# Surrogate-model predictions for possibly hypothetical materials

amorphous Hf52Si33Co15 oxide was studied in ML-r2SCAN+rVV10 (remark: a learned potential made the glass), where its Young's modulus equals 106 GPa.
Within ML-r2SCAN+rVV10, non-crystalline W–C–N–H (63 at.% W, 13 at.% C, 6 at.% N and 18 at.% H, 1.760 g/cc) (remark: a learned potential made the glass) is found to have a Young's modulus of 185 GPa.
Within ML-r2SCAN+rVV10, amorphous Ti50Te50 (remark: a learned potential made the glass) is found to have a Young's modulus of 54 GPa.
non-crystalline ZrScOx (Zr:Sc = 96:4) was studied in ML-r2SCAN+rVV10 (remark: a learned potential made the glass), where its Young's modulus equals 141 GPa.
amorphous Fe68Al16Si16 oxynitride with 50% N was studied in ML-r2SCAN+rVV10 (remark: a learned potential made the glass), where its Young's modulus equals 133 GPa.
non-crystalline Sn–Ge–Sb (37 at.% Sn, 22 at.% Ge and 41 at.% Sb) was studied in ML-r2SCAN+rVV10 (remark: a learned potential made the glass), where its Young's modulus equals 42.8 GPa.
non-crystalline HfBOx (Hf:B = 97:3) was studied in ML-r2SCAN+rVV10 (remark: a learned potential made the glass), where its Young's modulus equals 150 GPa.
Within ML-r2SCAN+rVV10, non-crystalline Si–C–O–H (16 at.% Si, 70 at.% C, 4 at.% O and 10 at.% H, 2.503 g/cc) (remark: a learned potential made the glass) is found to have a Young's modulus of 231 GPa.